Machine-learning estimates, not calculations

crystal  functional  remark  work of separation [J/m²]
Cmcm TiSi2(010) on Im-3m Cs(110)  ML-estimated r2SCAN+rVV10  -  0.87
P6$_3$/mmc Pm(0001) on P6/mmm ScB$_2$(10$\bar{1}$1)  ML-estimated r2SCAN+rVV10  -  2.6
Pnma Cr3C2(100) on Cmcm YGe3(010)  ML-estimated r2SCAN+rVV10  -  4.05
Pm$\bar{3}$m LuPd(110) on R$\bar{3}$m NiCl$_2$(0001)  ML-estimated r2SCAN+rVV10  this method failed a lab check: work of separation  0.45
RuAl(110) coating on TiO2-ended cubic perovskite-type SrTiO$_3$(001)  ML-estimated r2SCAN+rVV10  this method failed a lab check: a work of adhesion's change between two substrates  1.69
Pm$\bar{3}$m LaAlO$_3$(110) on Fm$\bar{3}$m Li$_2$Se(110)  ML-estimated r2SCAN+rVV10  -  0.77
P$\bar{6}$2m Pd$_2$Si(10$\bar{1}$0) on Cmcm TiSi$_2$(001)  ML-estimated r2SCAN+rVV10  -  3.09
P2$_1$ HfZrO$_4$(10$\bar{2}$) [ferroelectric hafnia (210)] on Pna2$_1$ CdP$_2$(110)  ML-estimated r2SCAN+rVV10  -  1.09
Cmcm Y$_3$Ge$_4$(001) on P4$_2$/mnm SnO$_2$(100)  ML-estimated r2SCAN+rVV10  this method failed a lab check: work of separation  2.25
F$\bar{4}$3m YNiSb(110) on P$\bar{4}$m2 HgCdTe$_2$(112) [zincblende (110)]  ML-estimated r2SCAN+rVV10  -  1.68
P$\bar{3}$m1 Sb$_2$Te(0001) on P6$_2$22 TaGe$_2$(10$\bar{1}$1)  ML-estimated r2SCAN+rVV10  -  0.93
I$\bar{4}$ Zr$_3$Te(101) on P4/mmm MnPt(110)  ML-estimated r2SCAN+rVV10  -  3.16
C2/m MgV$_2$O$_6$(001) on R$\bar{3}$c RhF$_3$(01$\bar{1}$2)  ML-estimated r2SCAN+rVV10  -  1.54
P42/nmc HfO2(100) on Fd-3m Gd2Sn2O7(110)  ML-estimated r2SCAN+rVV10  -  1.96
P42/mnm RuO2(101) on Pm-3m VRh3(111)  ML-estimated r2SCAN+rVV10  -  3.4
Cmmm Ta$_5$B$_6$(010) on F$\bar{4}$3m GaP(110)  ML-estimated r2SCAN+rVV10  this method failed a lab check: work of separation  2.48
C2/m Nb6C5(11-1) on Pm-3m ThTe(111)  ML-estimated r2SCAN+rVV10  -  3.05
Fm$\bar{3}$m Ca(110) on Pm$\bar{3}$m HoMg(100)  ML-estimated r2SCAN+rVV10  -  1.45
Pm$\bar{3}$n V$_3$Ge(100) on C2/m TaSb$_2$(10$\bar{1}$)  ML-estimated r2SCAN+rVV10  -  2.26
Fm$\bar{3}$m Pd(110) on Pm$\bar{3}$n V$_3$Si(100)  ML-estimated r2SCAN+rVV10  -  4.99
Im$\bar{3}$m Nb(110) on Pmc2$_1$ InGaN$_2$(110) [wurtzite (10-10)]  ML-estimated r2SCAN+rVV10  this method failed a lab check: work of separation  3.06
F$\bar{4}$3m GaAs(110) on P2$_1$/m Bi$_2$In$_4$S$_9$(100)  ML-estimated r2SCAN+rVV10  -  0.66
Im$\bar{3}$m Li(100) on Fm$\bar{3}$m Pt(100)  ML-estimated r2SCAN+rVV10  -  4.03
Pm$\bar{3}$n Mo$_3$Si(100) on Fm$\bar{3}$m LaSe(100)  ML-estimated r2SCAN+rVV10  -  1.98
C2/m Al2O3(100) on I4mm BaSrTi2O6(110) [perovskite (100)]  ML-estimated r2SCAN+rVV10  -  1.93
Au(111) on WB(110) (α-MoB structure)  ML-estimated r2SCAN+rVV10  this method has passed no lab check, and failed one on pairs that react  2.45
Fm-3m ZrC(100) on P63/mmc AuSn(10-11)  ML-estimated r2SCAN+rVV10  -  1.84
Fm$\bar{3}$m PaAs(100) on Fd$\bar{3}$m SrPd$_2$(111)  ML-estimated r2SCAN+rVV10  -  1.79
P$\bar{3}$m1 Ta$_2$C(01$\bar{1}$1) on P4/nmm LaOCl(001)  ML-estimated r2SCAN+rVV10  this method failed a lab check: work of separation  0.6
Pmc21 ScAlN2(110) [wurtzite (10-10)] on Immm Li2PdO2(011)  ML-estimated r2SCAN+rVV10  -  1.99
R-3m TlErS2(0001) on R-3m RbHoS2(0001)  ML-estimated r2SCAN+rVV10  -  0.73
I4/mmm VNi$_3$(001) on I$\bar{4}$2d SiO$_2$(001)  ML-estimated r2SCAN+rVV10  this method failed a lab check: work of separation  3.29